# Output of a DFT surrogate for real and hypothetical materials (not calculations)

compound	functional	remark	work of separation [J/m²]
NiAl(110) bonded to SrVO3(110) (cubic perovskite structure)	ML-r²SCAN+rVV10	this method failed a lab check	1.22